Learned estimates of DFT results for materials that may not exist (not calculations).

formula, symmetry, functional, unscreened plasma energy of free electrons [eV]
tetragonal MgMoRh2, "P4/mmm, no. 123", ML-DFT-r2SCAN, 6.48